compound  space group  method  result
Nb20V2Ga3Ag2Au3  Cm  ML-r²SCAN  plasma frequency 2.41 eV
MnCoReGe6  Cmcm  ML-r²SCAN, from the Fermi surface  mean plasma frequency 2.05 eV
Li4Zn2In  R-3m  ML-r²SCAN  plasma frequency 5.96 eV
Zn4Fe  I4/m  ML-r²SCAN  plasma frequency 4.72 eV
La3InFeRh9  C2  ML-r²SCAN  plasma frequency 2.43 eV
Zr2Rh3Ga  P63/mmc  ML-r²SCAN  plasma frequency 3.51 eV
Gd2NbOs4RhW4  P4/mmm  ML-r²SCAN  plasma frequency 3.79 eV
Ba3Pd2  R-3c  ML-r²SCAN  plasma frequency 2.03 eV
Ba4Sc3Co9Ge8Pd2  P63/mmc  ML-r²SCAN  plasma frequency 2.01 eV
La4Y12SbAs3Se12  P4mm  ML-r²SCAN  plasma frequency 4.09 eV
CrPd3Pt12  F-43m  ML-r²SCAN  plasma frequency 4.95 eV
SrGd3V4Te16  Cm  ML-r²SCAN  plasma frequency 1.82 eV